Estimates for ideal, clean interfaces

[ML-r2SCAN+rVV10] cubic TbTe (100) covered by orthorhombic V2B3 (010): work per unit area to separate the interface into two free surfaces = 2.34 J/m²
[ML-r2SCAN+rVV10] tetragonal PtS (101) covered by hexagonal NiAs (10-10) (remark: this method failed a lab check: work of separation): work per unit area to separate the interface into two free surfaces = 1.2 J/m²
[ML-r2SCAN+rVV10] orthorhombic MgGeN2 (010) covered by cubic Yb (100) (remark: this method failed a lab check: work of separation): work per unit area to separate the interface into two free surfaces = 2.18 J/m²
[ML-r2SCAN+rVV10] Zn(0001) on CaTiO3(001) (orthorhombic perovskite structure) (remark: this method failed a lab check: a work of adhesion's change between two substrates): reversible work per unit area to separate the interface into two free surfaces = 0.63 J/m²